Approximate values from a learned model for materials that may not exist (not simulated directly).

Rb2Ge2Se5 in C2/c, (110) surface, from the bulk band edges / ML-HSE / ionisation energy 5.43 eV
amorphous In62Zn23Ga15 oxide / ML-r²SCAN (remark: a learned potential made the glass) / DC dielectric constant 15.0